Rough figures, taken from calculations and perturbed at random.

Entry for a defect pair of Lu at the Hf position and F at the O position (Lu_Hf–F_O) in baddeleyite-type hafnium(IV) oxide: approximate PBE0 (0/+) donor level above the valence band = 0.08 eV.
The approximate DFT (r2SCAN) data give the substitutional impurity energy in the second atomic plane of silicon, referenced to the principal interface site for the Ge/Si(111) heterostructure with an interfacial Ge or Si atom replaced by Sb (1.95×10¹⁴ per cm²) as -0.1 eV.
If you need the energy for Ga-site substitution in the second GaAs atomic layer with respect to the main interfacial site for Al- or Ga-site Si at the Al0.5Ga0.5As-on-GaAs(001) interface (1.56×10¹⁴ per cm²), approximate hybrid DFT (HSE06) gives 0.0 eV.
With exchange and correlation described by approximate DFT (r2SCAN), the ΔE_seg (GaAs bulk → interface) for Sn in place of Al or Ga at the interface of AlAs on GaAs(001) (1.56×10¹⁴ per cm²) is about 0.0 eV.
When interstitial H at the Al0.25Ga0.75As/GaAs(001) interface (1.56×10¹⁴ per cm²) is treated with approximate hybrid DFT (HSE06), the impurity energy difference (Al0.25Ga0.75As bulk minus GaAs bulk) is about 0.0 eV.
For orthorhombic TiSi (001) deposited on cubic GaN (111)A (remark: this method failed a lab check: work of separation), the separation work expected from approximate r2SCAN+rVV10 is 2.86 J/m2.
For a system consisting of the a-ZrO2/crystalline Ta3Mo interface, interfacial oxygen 2 nm⁻² (remark: a learned potential made the glass), the approximate DFT (r2SCAN) unrelaxed work of separation is 3.5 J/m2.
We consider diffusion of the N_O-Vac_O complex in zircon-type hafnium(IV) silicate (I4_1/amd, q = -1) (remark: At the highest saddle the closed shell isn't the lowest electronic state), for which the approximate DFT (r2SCAN) 3D migration energy Em (upper bound) is 4.2 eV.
For a system consisting of rhombohedral CdCN2 (01-12) deposited on monoclinic Ag2ZnSiO4 (010), the approximate r2SCAN+rVV10 with HSE06 band edges VBO (CdCN2 relative to Ag2ZnSiO4) is about 1.17 eV.
Applied to interstitial Cl at the In0.25Ga0.75N/GaN(0001) interface (2.85×10¹⁴ per cm²), approximate DFT (r2SCAN) gives the impurity energy difference (In0.25Ga0.75N bulk minus GaN bulk) as about -0.83 eV.
For Au in Ag at 750 K, the ΔG_seg (bulk → GB) at the approximate DFT (r2SCAN) level of theory is about -0.17 eV.
Next is the junction between GaSb0.5625As0.4375 and Cd0.625Zn0.375Se, strained to InP (110), where approximate HSE06 with spin–orbit coupling puts the VBO (GaAs0.4375Sb0.5625 relative to Zn0.375Cd0.625Se) at 1.2 eV.
Approximate r2SCAN (VASP, on a learned potential's structure, coarse mesh) | a Σ = 7 (0001) twist boundary in ruthenium with O occupying interstice 1 and P replacing the Ru atom at the roomy site | segregation energy normalized by the number of defects | -1.10 eV
According to approximate r2SCAN+rVV10 with HSE06 band edges, the CBO (La2SiO5 relative to YN) for P21/c La2SiO5(100) on Fm-3m YN(100) equals 2.28 eV.
In the case of Na migration by the interstitial mechanism in Ge (Fd-3m, diamond-cubic, charge +1), the Em (3D) from approximate hybrid DFT (HSE06) is about 1.1 eV.
We report the approximate HSE06 with spin–orbit coupling CBO (AlP0.8125Sb0.1875 relative to Zn0.875Mg0.125Se0.9375Te0.0625) for Zn0.875Mg0.125Se0.9375Te0.0625/AlP0.8125Sb0.1875 on GaAs(110) (remark: this method failed a lab check: barrier for electrons) as about 0.04 eV.
In the case of B_i in the a-Ti0.33(Si,Ge)0.67 layer of a contact to Si0.5Ge0.5 (site 2, coordination shell of 1 Ti, sample #4), the change in n-type Schottky barrier height from approximate r2SCAN (Ansatz, unrelaxed) is about 0.07 eV.
